Machine-learning estimates

When BaAgScS3 [P21/m] is calculated with ML-DFT (r2SCAN), the zero-point vibrational energy (ZPVE) is 31.6 meV atom⁻¹.